compound  space group  functional  result
Ba3Ru2SnO9  Amm2, no. 38  ML-r2SCAN+U  vibrational free energy (50 K) 54 meV/atom
KAl3In2Te5Se  P-1, no. 2  ML-hybrid DFT (HSE06)  predicted band gap with spin-orbit coupling 1.9 eV